Estimates from a network trained on simulations.

formula & symmetry & case & functional & remark & result \\
\hline
CuCdSi3As5 & C2221 & (101) surface & ML-r2SCAN meta-GGA & - & valence band maximum below the vacuum level 5.05 eV \\
La10Si8O3 (10-10)/Sr3GeO (100) stack & - & - & ML-r2SCAN+rVV10 & this method failed a lab check & work of separation W_sep 1.23 J m⁻² \\
a-Co56B33Ta11 & - & - & ML-r2SCAN meta-GGA & a learned potential made the glass & mass per unit volume 9.74 g cm⁻³ \\
trigonal Li7Tl2Se2Br17 & P-31m & - & ML-r2SCAN+rVV10 & - & effective mass of holes 1.93 mₑ \\
cubic bismuth (Bi) & Fm-3m & dilute In solute & ML-r2SCAN meta-GGA & - & solution enthalpy referenced to the pure solute element 0.13 eV \\
tetragonal silver indium selenide (AgInSe2) & I-42d & Ag and In on each other's sites, charge: 0 & ML-r2SCAN+rVV10 & - & total energy change on exchanging the positions of two nearby atoms 1.07 eV \\
Ti (0001)/ζ-Fe2N-structured W2C (101) & - & - & ML-r2SCAN+rVV10 & this method failed a lab check & work of separation W_sep 5.44 J m⁻² \\
amorphous Hf60B40 at 2.084 g/cm³ & - & - & ML-r2SCAN+rVV10 & a learned potential made the glass & energy of formation -0.31 eV atom⁻¹ \\